## As1 Cr1 Se3 (space group P-1, no. 2)
ML-r2SCAN+rVV10 results
bulk modulus B0: 28.7 GPa

## Ga1 Pb1 Pr1 (space group P63/mmc, no. 194)
ML-r2SCAN results
bulk modulus B0: 60 GPa

## Ba2 Ga6 O13 Pb2 (space group P1, no. 1)
ML-r2SCAN results
bulk modulus B0: 61 GPa

## Al4 N4 Zr1 (space group I4/m, no. 87)
ML-LDA results
bulk modulus B0: 200 GPa

## La2 Mg16 Rh1 (space group R3m, no. 160)
ML-r2SCAN results
bulk modulus B0: 43.3 GPa

## Ba3Fe2O6 (space group P21/c)
ML-r2SCAN+U results
bulk modulus B0: 77 GPa

## CaCu2Ge (space group P63/mmc)
ML-r2SCAN results
bulk modulus B0: 69 GPa

## Ag1 K1 S3 Zr1 (space group Cmcm, no. 63)
ML-r2SCAN+rVV10 results
bulk modulus B0: 43.3 GPa

## C8 Ce3 Sn2 (space group C2/m, no. 12)
ML-r2SCAN results
bulk modulus B0: 80 GPa

## P1 Tb1 Zr1 (space group I4/mmm, no. 139)
ML-PBEsol results
bulk modulus B0: 105 GPa

## In2 Mg3 Te2 (space group P-3m1, no. 164)
ML-r2SCAN+rVV10 results
bulk modulus B0: 37.4 GPa

## Ga3 Ir1 (space group Pm, no. 6)
ML-r2SCAN results
bulk modulus B0: 121 GPa

## KPo4Te3 (space group Pm-3m)
ML-r2SCAN+rVV10 results
bulk modulus B0: 44.5 GPa

## Ca2 S5 Te5 Zn8 (space group P213, no. 198)
ML-r2SCAN+rVV10 results
bulk modulus B0: 51.3 GPa

## Ag6 Si9 Zn5 (space group P4/mmm, no. 123)
ML-LDA results
bulk modulus B0: 104 GPa

## Sc4GaMnSe2 (space group P2/m)
ML-r2SCAN results
bulk modulus B0: 73 GPa

## Mo1 O5 Sn1 (space group Cc, no. 9)
ML-r2SCAN+rVV10 results
bulk modulus B0: 78 GPa

## Ca1 Zn6 Zr1 (space group Amm2, no. 38)
ML-r2SCAN results
bulk modulus B0: 76 GPa

## Ag1 Ru1 Sc1 Y1 (space group P4mm, no. 99)
ML-r2SCAN results
bulk modulus B0: 97 GPa

## F5 O1 Sb2 (space group P1, no. 1)
ML-r2SCAN results
bulk modulus B0: 18.8 GPa

## Pt3 Rh3 Si6 Ti1 (space group P4/nmm, no. 129)
ML-r2SCAN results
bulk modulus B0: 206 GPa

## Pa1 Pd1 Rb1 S3 (space group Cmcm, no. 63)
ML-r2SCAN+rVV10 results
bulk modulus B0: 42.6 GPa

## Ca1 Cu24 Lu7 Ni2 Pt14 (space group P4mm, no. 99)
ML-r2SCAN+rVV10 results
bulk modulus B0: 162 GPa

## Ag3 Ga3 Th2 (space group Immm, no. 71)
ML-r2SCAN results
bulk modulus B0: 97 GPa